Surrogate-model predictions for known or invented materials:

formula & space group & functional & absorption of a small sphere in water (400 to 700 nm) [μm²/μm³] \\
\hline
ScPt6I4 & Im-3m & ML-DFT (r2SCAN) & 14.0 \\